Values estimated by a neural network for possibly hypothetical materials:

AsOCl [P2<sub>1</sub>2<sub>1</sub>2<sub>1</sub>, no. 19]; ML-r2SCAN; C12 4 GPa
Sc<sub>8</sub>Mn<sub>4</sub>Al<sub>3</sub>Cr<sub>4</sub>Ni [Cm, no. 8]; ML-r2SCAN; C33 137 GPa
TaIr<sub>5</sub>Al<sub>4</sub> [P4/mmm, no. 123]; ML-r2SCAN; DFT+SOC formation energy -0.96 eV per atom
NiPd2In3 [P4bm]; ML-r2SCAN; imaginary permittivity ε″ at 633 nm 10.8
La<sub>2</sub>Co<sub>14</sub>C [P4<sub>2</sub>/mnm, no. 136]; ML-r2SCAN; mass density 8.38 g/cm3
Pa<sub>3</sub>Cu<sub>3</sub>Sn<sub>6</sub>Ru<sub>6</sub>Pt [P-3m1, no. 164]; ML-r2SCAN; 400–700 nm absorption cross section per volume of a sphere in water in the small-particle limit 12.7 μm²/μm³
Hf<sub>7</sub>Zr<sub>8</sub>Sc<sub>8</sub>VAu<sub>8</sub> [P4mm, no. 99]; ML-r2SCAN; solar absorptivity of the opaque material 40.0 %
TiZnAuAl [Pmmm]; ML-r2SCAN; C66 84.5 GPa